# Learned estimates of DFT results (not calculations)

Sc2GeO [I41/amd], (100) surface by ML-r2SCAN+rVV10 → workfunction 3.6 eV
β-(Al₀.₃₇₅Ga₀.₆₂₅)₂O₃–β-(Al₀.₇₅Ga₀.₂₅)₂O₃ heterointerface, strained to β-Al₀.₇₅In₀.₂₅GaO₃ (010) by an ML model of a dielectric-dependent hybrid with spin–orbit coupling (remark: this method failed a lab check) → conduction band lineup (β-Al₁.₅Ga₀.₅O₃ measured from β-Al₀.₇₅Ga₁.₂₅O₃) 0.7 eV
ordered Ga₀.₈Al₀.₂Sb [R3m, no. 160], Sb_{Ga} center by ML-r2SCAN+rVV10 with HSE06 band edges (remark: further charges may be stable) → transition level ε(+1/0) measured from the VBM 0.8 eV
InWN₃ [P2₁, no. 4] by ML-HSE06 → estimated band gap Eg 2.6 eV
YScSe3 [Pnma] by ML-r2SCAN → estimated band gap Eg 1.5 eV
In₃Ta–amorphous HfO₂ interface, with 4.5 O/nm² at the interface by ML-r2SCAN (remark: a learned potential made the glass) → unrelaxed work of adhesion 2.2 J m-2
FrCsTiCl₆ [P3c1, no. 158], (022̄1)-oriented surface, from the bulk band edges by ML-HSE06 → valence band maximum below the vacuum level 7.7 eV
crystalline Tc₃Ta–amorphous ZrO₂ interface by ML-r2SCAN (remark: a learned potential made the glass) → unrelaxed work of adhesion 3.0 J m-2
CaCrSn₂ [Cmcm, no. 63] by ML-r2SCAN → room-temperature resistivity 58 uOhm cm
amorphous Si15Te35Se39S11 by ML-r2SCAN with HSE06's shift (remark: a learned potential made the glass; this method failed a lab check) → estimated Tauc gap 0.9 eV
CuSi [P4/mmm, no. 123], (100)-oriented surface by ML-r2SCAN+rVV10 → workfunction 4.6 eV
PtPd2F8 [P2/m] by ML-r2SCAN → estimated band gap Eg 1.0 eV